Machine-learning estimates, not calculations

Tl(0001) on a CrB-structured TaB(111) substrate
functional: ML-estimated r2SCAN+rVV10
remark: this method has passed no lab check, and failed one on pairs that react
ideal work of separation (W_sep): 1.69 J/m2

Sc3InN(100)/Ti2O(0001)
functional: ML-estimated r2SCAN+rVV10
separation work: 3.09 J/m2

Ti3AlN(110)/Pt2Si(100)
functional: ML-estimated r2SCAN+rVV10
separation work: 4.8 J/m2

WSi2(101)/CoSi(110)
functional: ML-estimated r2SCAN+rVV10
separation work: 3.51 J/m2

R3m KNO3(11-20) on R-3m CaCN2(01-12)
functional: ML-estimated r2SCAN+rVV10
separation work: 0.5 J/m2

TiIr3(111)/hexagonal Co(0001)
functional: ML-estimated r2SCAN+rVV10
separation work: 4.62 J/m2

Pm-3m NbRh3(110) on F-43m NdPdBi(110)
functional: ML-estimated r2SCAN+rVV10
remark: this method failed a lab check: work of separation
separation work: 3.04 J/m2

Ta2Si(211)/TaNi2(001)
functional: ML-estimated r2SCAN+rVV10
separation work: 4.78 J/m2

Pm-3n Nb3Pt(100) on Pmn21 WTe2(001)
functional: ML-estimated r2SCAN+rVV10
separation work: 1.59 J/m2

HfTe5(010)/TiAl(001)
functional: ML-estimated r2SCAN+rVV10
separation work: 2.37 J/m2

Ni2Ge(101)/Ti2N(111)
functional: ML-estimated r2SCAN+rVV10
separation work: 3.71 J/m2

Fd-3m ZrMo2(110) on Fd-3m LaMg2(110)
functional: ML-estimated r2SCAN+rVV10
separation work: 2.81 J/m2

Pm-3m SrHg(110) on Pnma GeSe(001)
functional: ML-estimated r2SCAN+rVV10
remark: this method failed a lab check: work of separation
separation work: 1.2 J/m2

Hf3Ge(100)/Pd7Se2(10-1)
functional: ML-estimated r2SCAN+rVV10
separation work: 4.58 J/m2

Pnma NdScO3(001) on P-43m Cu3TaSe4(110)
functional: ML-estimated r2SCAN+rVV10
separation work: 1.03 J/m2

InSbS3(001)/Na2S(111)
functional: ML-estimated r2SCAN+rVV10
separation work: 0.35 J/m2